Learned estimates of DFT results for known or invented materials.

Calculations on amorphous Ge$_{0.75}$Nb$_{0.25}$ with ML-r2SCAN+rVV10 (remark: a learned potential made the glass) yield a Young's modulus of 90 GPa.
With ML-r2SCAN, we obtain for Ag$_4$Sn$_3$Hg$_3$H$_2$Se$_6$O$_6$ in Pmm2, #25 an E$_f$ of -0.68 eV atom⁻¹.